{"compound": "tetragonal Ba6 F1 In10", "space_group": "I4̄2m", "method": "ML-r2SCAN meta-GGA", "crystal binding energy relative to isolated atoms [eV/atom]": 3.0}